Estimates, from a fitted model

# ML-estimated Debye temperature [K]; ML-estimated microhardness [GPa]; ML-estimated incompressibility [GPa]
KNb2CrO7 is 448, 8.4, 102
NbTaTiSZr is 316, 6.7, 151
SnCe is 210, 2.14, 58
DyNiPb is 229, 3.31, 91
P₀.₇Zr₀.₃As₁.₄S₀.₅ is 292, 3.95, 49.6
NaNi3Sb4O12 is 502, 8.7, 158
GaMn₂Dy₆ is 210, 2.68, 56
Cu₀.₅Rh₀.₅ is 359, 1.75, 191